Estimated by a model fitted to DFT

We ran ML-predicted r2SCAN+rVV10 on Pm-3m HoHg(111) on P42/mnm MgTa2O6(101) (remark: this method failed a lab check: work of separation) and found that its separation work is 1.92 J/m².